Formula & Symmetry & System & Theory & Remark & Result \\
\hline
a-B$_{0.62}$Si$_{0.38}$O$_{1.07}$N$_{0.42}$ & - & - & ML-r2SCAN+rVV10 & a learned potential made the glass & formation energy per atom -2.14 eV atom⁻¹ \\
TiNb3Al2GeMo4 & P42/mmc & - & ML-r2SCAN & - & formation enthalpy -0.27 eV atom⁻¹ \\
a-WO$_3$-TiO$_2$ (29 mol% TiO$_2$, balance WO$_3$) & - & - & ML-r2SCAN+rVV10 & a learned potential made the glass & Young's modulus 46.1 GPa \\
rock-salt KF (100)/orthorhombic CaB$_2$O$_4$ (101) & - & - & ML-r2SCAN+rVV10 with HSE06 band edges & - & valence band step from CaB$_2$O$_4$ to KF -1.11 eV \\
amorphous Si67Ta33 oxynitride with 7% N & - & - & ML-r2SCAN & a learned potential made the glass & formation energy per atom -2.76 eV atom⁻¹ \\
a-As$_{0.7}$La$_{0.3}$O$_{2.2}$/GaN insulator-semiconductor interface & - & - & ML-r2SCAN with hybrid band edges & a learned potential made the glass; this method failed a lab check & CBO (As$_{0.7}$La$_{0.3}$O$_{2.2}$ relative to GaN) 1.84 eV \\
Zr$_4$Cu$_5$In & R$\bar{3}$m & (10$\bar{1}$4) slab & ML-r2SCAN & - & work function φ 3.73 eV \\
amorphous Si67Sc19Mg14 oxynitride with 15% N & - & - & an ML model of a learned potential & - & ρ 2.72 g/cm^3 \\
elemental lead (Pb) & I4$_1$/amd & dilute-limit S incorporation & ML-r2SCAN & - & E$_{sol}$ relative to the pure solute element -0.11 eV \\
Y$_5$Bi$_2$ & C2/c & - & ML-r2SCAN & - & bare plasma frequency ω$_{pl}$ 1.56 eV \\
BaMg$_3$Zn & P6$_3$/mmc & - & ML-r2SCAN & - & formation enthalpy -0.08 eV atom⁻¹ \\
Bi$_2$AlAs$_3$O$_{12}$ & Pc & - & ML-r2SCANh & - & formation enthalpy -1.64 eV atom⁻¹ \\
ZnSb2O4 & P42/mbc & Cl on O's site, in the growth that favours it most & ML-r2SCAN with HSE06 band edges & further charges may be stable & defect formation energy at mid-gap 0.70 eV \\
cubic ScPt$_3$ (110)/rhombohedral KYS$_2$ (10$\bar{1}$4) stack & - & - & ML-r2SCAN+rVV10 with HSE06 band edges & this method failed a lab check & n-type Schottky barrier 1.12 eV \\
a-Y$_{0.68}$Zn$_{0.32}$O$_{0.52}$N$_{0.54}$ & - & - & ML-r2SCAN+rVV10 & a learned potential made the glass & ρ 5.18 g/cm^3 \\
a-SnO$_2$-HfO$_2$-Ga$_2$O$_3$ (26.6 mol% HfO$_2$ and 6.4 mol% Ga$_2$O$_3$, balance SnO$_2$) & - & - & ML-r2SCAN+rVV10 & a learned potential made the glass & formation energy per atom -2.26 eV atom⁻¹ \\
cobaltite (cobalt arsenide sulfide) & - & - & ML-r2SCAN & - & average electron effective mass 2.17 mₑ \\
Tm2C2Te & C2/c & - & ML-r2SCAN & - & shear modulus 40.9 GPa \\
rhombohedral KYS$_2$ (10$\bar{1}$4)/tetragonal BaZrN$_2$ (001) & - & - & ML-r2SCAN+rVV10 with HSE06 band edges & - & valence band step from BaZrN$_2$ to KYS$_2$ -0.69 eV \\
Ni$_5$(TeO$_3$)$_4$Cl$_2$ & C2/c & - & ML-r2SCAN+U & - & shear modulus 28.4 GPa \\
Sn (100)/1L-BiOI & - & - & ML-r2SCAN+rVV10 with HSE06 band edges & this method failed a lab check & n-type Schottky barrier -0.34 eV \\
AgZn$_2$GaS$_4$ & I$\bar{4}$2m & Ag_Zn + Zn_Ag antisite pair, charge: 0 & ML-r2SCAN+rVV10 & - & energy required to interchange two atoms on nearby lattice sites 0.42 eV \\
crystalline NbPt gate on a-ZrO$_2$ & - & - & ML-r2SCAN & a learned potential made the glass & unrelaxed W$_{sep}$ 3.64 J m-2 \\
LaY$_3$Hf$_3$ZrNi$_{16}$ & R3m & (11$\bar{2}$0) slab & ML-r2SCAN & - & surface energy γ 1.87 J m-2 \\